{"compound": "CoGaAlS4", "space_group": "No. 91", "method": "ML-r2SCAN and r2SCAN+rVV10", "static dielectric constant κ": 11.9}
{"compound": "Na2MnBiAsSe5", "space_group": "C2/m", "method": "ML-DFT-r2SCAN", "static dielectric constant κ": 44.8}
{"compound": "Re3HS4", "space_group": "C2/m", "method": "ML-DFT-r2SCAN", "static dielectric constant κ": 9.9}
{"compound": "Cu2CoSiO5", "space_group": "No. 12", "method": "ML-r2SCAN+U, with HSE06's ε∞", "static dielectric constant κ": 8.1}
{"compound": "Sr4W3S7", "space_group": "No. 225", "method": "ML-r2SCAN and HSE06", "static dielectric constant κ": 11.3}
{"compound": "Rb2Ti12O25", "space_group": "No. 1", "method": "ML-DFT-HSE06", "static dielectric constant κ": 31.2}
{"compound": "RbHoSe2", "space_group": "No. 166", "method": "ML-r2SCAN and r2SCAN+rVV10", "static dielectric constant κ": 11.1}
{"compound": "Al2In2O7", "space_group": "No. 141", "method": "ML-r2SCAN+U and HSE06", "static dielectric constant κ": 13.6}
{"compound": "Al3Bi3SO11", "space_group": "No. 148", "method": "ML-r2SCAN, with HSE06's ε∞", "static dielectric constant κ": 21.4}
{"compound": "BaPtO3", "space_group": "No. 142", "method": "ML-r2SCAN and PBEsol+U", "static dielectric constant κ": 15.3}
{"compound": "YAcNpO6", "space_group": "No. 163", "method": "ML-DFT-r2SCAN", "static dielectric constant κ": 16.7}
{"compound": "ordered Sr0.8Ca0.2F2", "space_group": "No. 87", "method": "ML-DFT-r2SCAN", "static dielectric constant κ": 6.9}